Ba2PdSb (Pnma, No. 62) was studied in ML-r2SCAN+rVV10, where its plasma frequency equals 1.18 eV.

Within ML-DFT-r2SCAN, Mg4PtCu (I422, No. 97) is found to have a plasma frequency of 5.79 eV.

Ba8IrAg3 (R-3m) was studied in ML-r2SCAN+rVV10, where its plasma frequency equals 2.13 eV.

Within ML-DFT-r2SCAN, Rb2NaAu2 (Immm, No. 71) is found to have a plasma frequency of 3.38 eV.

Mg2In4PdRh (C2/m, No. 12) was studied in ML-DFT-r2SCAN, where its plasma frequency equals 5.19 eV.

Mn2Zn6NiAg2Rh (P-3) was studied in ML-DFT-r2SCAN, where its plasma frequency equals 4.94 eV.

Within ML-DFT-r2SCAN, CaAg2Ga (F-43m, No. 216) is found to have a plasma frequency of 5.89 eV.

Within ML-DFT-r2SCAN, TaNb4AlV2 (P-3m1, No. 164) is found to have a plasma frequency of 3.25 eV.